formula & space group & functional & cohesive energy [eV/atom] \\
\hline
Rh7AlSi2 & I4/mmm & ML-r2SCAN & 5.73 \\
Ag4H2Ga5 & Immm & ML-r2SCAN & 2.63 \\
Ca2BiScO6 & P21/c & ML-r2SCAN & 5.43 \\
Y2PtNi9 & Imm2 & ML-r2SCAN & 4.99 \\
NiSbF & P21/m & ML-r2SCAN & 3.72 \\
K2Pd4Se3S7 & P1 & ML-r2SCAN & 3.44 \\
H11C4N5O3 & P1 & ML-r2SCAN+rVV10 & 4.34 \\
Zr4ScAl3 & P-3 & ML-r2SCAN & 5.09 \\
BaPd2Zn9 & I41/amd & ML-r2SCAN & 2.30 \\
C16H14Cr2Te4S & C2/c & ML-r2SCAN+rVV10 & 4.81 \\
Be3Al2C3 & Cm & ML-r2SCAN & 5.29 \\
K2ReTe3 & Cmcm & ML-r2SCAN & 3.24 \\
RbHTeOF4 & P21 & ML-r2SCAN+rVV10 & 3.70 \\
C6H15AgF6N3Cu & P-1 & ML-r2SCAN+rVV10 & 4.04 \\
Lu3HfN4 & R-3m & ML-r2SCAN & 6.88 \\
CaZrWO6 & P-31c & ML-r2SCAN & 6.71 \\